amorphous tantalum germanium hafnium silicon oxide (Ge/(Ta+Ge+Hf+Si) = 0.13, Hf/(Ta+Ge+Hf+Si) = 0.11, Si/(Ta+Ge+Hf+Si) = 0.06) by ML-r²SCAN+rVV10 (remark: a learned potential made the glass) => modulus of elasticity 89 GPa